Surrogate-model predictions

monoclinic HfO2 (space group P21/c), N on O's site next to Se on O's site / estimated HSE06 / binding energy evaluated at the host's own trapped hole's level -3.34 eV
ZrO2 (space group P21/c), Si in interstitial configuration in the +2 charge state, monoclinic / ML-predicted HSE06 / diffusion barrier 2.5 eV